Estimated by a model fitted to DFT

Calculations on a film of tetragonal Sn(110) on trigonal MgAl2C2(10-11) with surrogate r2SCAN+rVV10 (remark: this method failed a lab check: work of separation) yield a work of separation of 0.84 J m-2.

With surrogate r2SCAN+rVV10, we obtain for a film of orthorhombic LaGaO3(110) on trigonal HfS2(0001) a work of separation of 0.36 J m-2.

Calculations on a film of orthorhombic BaPd(010) on tetragonal TiH2(101) with surrogate r2SCAN+rVV10 yield a work of separation of 0.91 J m-2.

With surrogate r2SCAN+rVV10, we obtain for a film of tetragonal Zr2Si(101) on tetragonal VNi3(101) a work of separation of 4.62 J m-2.

With surrogate r2SCAN+rVV10, we obtain for a film of hexagonal Zr3Al3C5(0001) on cubic SrSe(100) (remark: this method failed a lab check: work of separation) a work of separation of 0.66 J m-2.

Calculations on a film of hexagonal Cr2AlC(0001) on cubic CaO(100) with surrogate r2SCAN+rVV10 (remark: this method failed a lab check: work of separation) yield a work of separation of 1.06 J m-2.

With surrogate r2SCAN+rVV10, we obtain for a film of cubic Rb3AuO(100) on hexagonal ZnO(11-20) a work of separation of 1.13 J m-2.

Calculations on a film of bcc Na(110) on tetragonal W5Si3(101) with surrogate r2SCAN+rVV10 yield a work of separation of 1.49 J m-2.

With surrogate r2SCAN+rVV10, we obtain for a film of cubic FeNi3(110) on tetragonal Th2N2Te(103) (remark: this method failed a lab check: work of separation) a work of separation of 1.97 J m-2.

Calculations on Pm-3m ScRh3(100) on Pm-3m ScPt3(100) with surrogate r2SCAN+rVV10 yield a work of separation of 5.23 J m-2.

Calculations on a film of β′-TaRu(101) on hexagonal Pd2Ge(11-21) with surrogate r2SCAN+rVV10 yield a work of separation of 3.63 J m-2.

Calculations on a film of monoclinic Nb2O5(100) on tetragonal ZrO2(100) with surrogate r2SCAN+rVV10 yield a work of separation of 1.58 J m-2.

With surrogate r2SCAN+rVV10, we obtain for Fd-3m SrPd2(100) on Pnma CaSnO3(010) (remark: this method failed a lab check: work of separation) a work of separation of 2 J m-2.

Calculations on a film of orthorhombic BaSiO3(001) on rock-salt LiI(111) with surrogate r2SCAN+rVV10 yield a work of separation of 0.71 J m-2.

Calculations on a film of orthorhombic PtGe(001) on cubic Co2MnGa(100) with surrogate r2SCAN+rVV10 yield a work of separation of 3.27 J m-2.

With surrogate r2SCAN+rVV10, we obtain for a film of fcc Al(110) on cubic Nb3Al2C(100) a work of separation of 3.37 J m-2.